Surrogate-model predictions

formula	method	remark	W_sep [J/m2]
cubic TiIr3(100)/tetragonal Ba2CaWO6(001) interface	surrogate r2SCAN+rVV10	this method failed a lab check: work of separation	2.07
Li(110)/MgF2(110) (rutile structure)	surrogate r2SCAN+rVV10	this method failed a lab check: a work of adhesion's change between two substrates	0.81
C2/m ZnV2O6(001) on Pna21 MgSiN2(100)	surrogate r2SCAN+rVV10	-	1.56
monoclinic TaSb2(20-1)/monoclinic NdSe2(100) interface	surrogate r2SCAN+rVV10	this method failed a lab check: work of separation	0.61
Fm-3m Ca(100) on Fm-3m MgO(100)	surrogate r2SCAN+rVV10	this method failed a lab check: work of separation	0.25
delafossite PtCoO2(01-12)/orthorhombic PdSi(111) interface	surrogate r2SCAN+rVV10	-	2.74
rhombohedral Bi4Se3(0001)/rhombohedral RbLuO2(10-14) interface	surrogate r2SCAN+rVV10	this method failed a lab check: work of separation	0.42
orthorhombic Mo2C(010)/rhombohedral Sb2TeSe2(0001) interface	surrogate r2SCAN+rVV10	this method failed a lab check: work of separation	1.68
Cd(0001)/TiSi(001) (FeB structure)	surrogate r2SCAN+rVV10	this method has passed no lab check, and failed one on pairs that react	1.58
rhombohedral BaSnF6(01-12)/vacancy-ordered double perovskite Cs2ZrCl6(100) interface	surrogate r2SCAN+rVV10	-	0.28
Pm-3m TmTl(111) on Im-3m Cs(110)	surrogate r2SCAN+rVV10	-	0.79
Pbam Y4C5(110) on Pm-3m SrMg(110)	surrogate r2SCAN+rVV10	-	1.51
orthorhombic SrSnO3(010)/perovskite KMgH3(100) interface	surrogate r2SCAN+rVV10	-	1.15
L12 CuAu3(111)/trigonal Tm2O2S(0001) interface	surrogate r2SCAN+rVV10	this method failed a lab check: work of separation	0.95
Fm-3m Pt(111) on Pnnm OsAs2(010)	surrogate r2SCAN+rVV10	this method failed a lab check: work of separation	2.99
Sr(111)/PbWO4(001) (scheelite structure)	surrogate r2SCAN+rVV10	this method failed a lab check: a work of adhesion's change between two substrates	1.17
bcc Nb(110)/rhombohedral InSe(0001) interface	surrogate r2SCAN+rVV10	this method failed a lab check: work of separation	1.97
hexagonal Zr(0001)/orthorhombic CaBr2(100) interface	surrogate r2SCAN+rVV10	this method failed a lab check: work of separation	0.97
AgMg(110) on Ni2Si(100) (Co2Si structure)	surrogate r2SCAN+rVV10	this method has passed no lab check, and failed one on pairs that react	2.51
trigonal Ti2O(01-11)/hexagonal MoS2(0001) interface	surrogate r2SCAN+rVV10	this method failed a lab check: work of separation	1.49
cubic BeS(111)B/rhombohedral Ge4As2Te7(0001) interface	surrogate r2SCAN+rVV10	-	0.37
cubic TiW(110) [bcc (110)]/tetragonal SrS2(001) interface	surrogate r2SCAN+rVV10	this method failed a lab check: work of separation	3.6
B2 TiTc(111)/hexagonal HfB2(10-11) interface	surrogate r2SCAN+rVV10	-	4.58
tetragonal BiOF(001)/tetragonal Ba2PbO4(001) interface	surrogate r2SCAN+rVV10	-	0.67
hexagonal Zr5Al3C(0001)/rhombohedral KHoS2(0001) interface	surrogate r2SCAN+rVV10	this method failed a lab check: work of separation	1.17
rock-salt ErAs(100)/cubic BaS(100) interface	surrogate r2SCAN+rVV10	this method failed a lab check: work of separation	0.51
I-4 ZnGa2Se4(100) on I-42d ZnGeP2(100)	surrogate r2SCAN+rVV10	-	1.51
I-43d Y2C3(100) on Pm-3m BaZrO3(100)	surrogate r2SCAN+rVV10	this method failed a lab check: work of separation	1.74
tetragonal Mo2B(001)/tetragonal Ta2Ni(211) interface	surrogate r2SCAN+rVV10	-	5.46
fcc Ag(100)/cubic LaMg(100) interface	surrogate r2SCAN+rVV10	-	1.97
trigonal SiO2(10-11)/β-PbF2(110) interface	surrogate r2SCAN+rVV10	-	1.59
rhombohedral Ni3Se2(10-11)/cubic AgCl(100) interface	surrogate r2SCAN+rVV10	this method failed a lab check: work of separation	0.69